Machine-learning estimates, not calculations

According to ML-predicted HSE06, O on As's site next to Ta on Ga's site in zinc-blende GaAs in F-43m (remark: shallow levels aren't counted) has an energy of the +1/0 transition above the valence band top of 0.99 eV. According to surrogate HSE06, the Li_Ga-Cl_i pair in beta-Ga2O3 in C2/m (remark: shallow levels aren't counted) has a -1/-2 level relative to the VBM of 3.86 eV. At the surrogate HSE06 level, the Ta_Al-Ti_La complex in rhombohedral LaAlO3 (remark: shallow levels aren't counted) shows a transition level for +2/+1 relative to the VBM of 4.14 eV. According to ML-predicted HSE06, C on P's site next to Sb on Ga's site in zinc-blende GaP (remark: shallow levels aren't counted) has a +1/-1 level, VBM-referenced of 1.67 eV. At the ML-predicted HSE06 level, the C_B-Re_B complex in c-BN (remark: shallow levels aren't counted) shows an energy of the +3/+2 transition above the valence band top of 1.65 eV. According to ML-HSE06, the Sr_Si substitutional defect adjacent to one Ge atom in place of a host Si atom in α-quartz SiO2 (remark: shallow levels aren't counted) has a (+1/0) level measured from the valence band maximum of 1.25 eV. At the surrogate HSE06 level, a vacancy of N next to interstitial Ga in wurtzite GaN (remark: shallow levels aren't counted) shows a transition level for +4/+3 relative to the VBM of 0.87 eV. According to estimated HSE06, Re substituting for W paired with one Na atom in an interstitial position at nearest-neighbour distance in 2H-WSe2 in P63/mmc (remark: shallow levels aren't counted) has a transition level above valence band (+1/0) of 0.94 eV. At the ML-HSE06 level, the Sn_Al-F_i complex in zinc-blende AlAs (remark: shallow levels aren't counted) shows a transition level above valence band (+2/0) of 0.12 eV. According to ML-estimated HSE06, Ti occupying one Hf site next to substitutional Cu on the Hf site in monoclinic HfO2 (remark: shallow levels aren't counted) has a location of ε(-3/-4) above the valence band edge of 4.53 eV. At the surrogate HSE06 level, the Cl_Si-P_C pair in 4H-SiC (remark: shallow levels aren't counted) shows a ε(+2/+1) − E_V of 1.62 eV. According to ML-predicted HSE06, Cl at a Te site paired with an extra, interstitial Co atom in ZnTe in F-43m (remark: shallow levels aren't counted) has a thermodynamic 0/-1 level above the valence band of 2.24 eV. At the surrogate HSE06 level, the 1NN complex of the Zn-on-Y substitution with the O monovacancy in cubic Y2O3 (remark: shallow levels aren't counted) shows an energy of the +1/0 transition above the valence band top of 3.68 eV. According to ML-HSE06, Ge on Si's site next to Se on N's site in Si2N2O in Cmc21 (remark: shallow levels aren't counted) has a -1/-3 ionization level above the VBM of 6.34 eV. At the estimated HSE06 level, a single Si interstitial paired with the Cr interstitial at nearest-neighbour distance in silicon (remark: shallow levels aren't counted) shows a +2/+1 charge-state transition energy above the VBM of 0.07 eV. According to surrogate HSE06, the nearest-neighbour pair of Zn on the Zr sublattice and Cl on the O sublattice in zircon, ZrSiO4 (remark: shallow levels aren't counted) has an energy of the +2/+1 transition above the valence band top of 0.09 eV. At the ML-estimated HSE06 level, Lu on Al's site next to interstitial O in α-Al2O3 (remark: shallow levels aren't counted) shows an energy of the 0/-2 transition above the valence band top of 4.14 eV. According to estimated HSE06, Ag on Ca's site next to Cu on Ca's site in alpha-CaF2 (remark: shallow levels aren't counted) has a 0/-1 level relative to the VBM of 2.47 eV. According to ML-predicted HSE06, a Be_Hf substitution paired with a vacant oxygen site in HfZrO4 in Pc (an ordered alloy) (remark: shallow levels aren't counted) has a position of the 0/-1 level above the VBM of 4.62 eV. According to surrogate HSE06, a complex of Cl substituting for O and a W_Zr substitution in m-ZrO2 (remark: shallow levels aren't counted) has a transition level above valence band (+2/+1) of 3.18 eV. At the ML-estimated HSE06 level, a vacancy of Al next to interstitial Be in wurtzite AlN in P63mc (remark: shallow levels aren't counted) shows a location of ε(+1/0) above the valence band edge of 1.15 eV. At the estimated HSE06 level, Si on the S sublattice adjacent to an extra O atom between lattice sites in bulk 2H-MoS2 (remark: shallow levels aren't counted) shows a location of ε(0/-1) above the valence band edge of 1.03 eV. At the ML-predicted HSE06 level, a F-on-O substitution neighboring an interstitial vanadium atom in argutite (GeO2) (remark: shallow levels aren't counted) shows a (+4/+3) transition level above the valence band of 1.56 eV. According to ML-estimated HSE06, the nearest-neighbour pair of the Be-on-In substitution and the Fe_In substitutional defect in bixbyite In2O3 (remark: shallow levels aren't counted) has a transition level above valence band (0/-1) of 1.4 eV.